Neural-network predictions for possibly hypothetical materials

## Y2Ta3MoAuS9 in I4/mmm
ML-DFT-r2SCAN results
real dielectric function ε$_1$(633 nm): 8.4

## V$_4$Ga$_5$Al in P4/m, tetragonal
ML-DFT-r2SCAN results
real dielectric function ε$_1$(633 nm): 5.5

## Rh4AsTe3 in Pmm2
ML-DFT-r2SCAN results
real dielectric function ε$_1$(633 nm): -0.1

## LaCeOs$_2$P$_2$O$_2$ in P4mm, tetragonal
ML-DFT-r2SCAN results
real dielectric function ε$_1$(633 nm): 8.8

## Zr$_2$Ta$_4$Co$_3$Mo$_2$ in C2/m, monoclinic
ML-DFT-r2SCAN results
real dielectric function ε$_1$(633 nm): 2.3

## La5AgAl4 in P4/mmm
ML-DFT-r2SCAN results
real dielectric function ε$_1$(633 nm): -5.1

## HoPt$_2$Si in Pnma, orthorhombic
ML-DFT-r2SCAN results
real dielectric function ε$_1$(633 nm): 7.3

## ScNd$_2$Si$_2$ in P4/mbm, tetragonal
ML-DFT-r2SCAN results
real dielectric function ε$_1$(633 nm): 5.9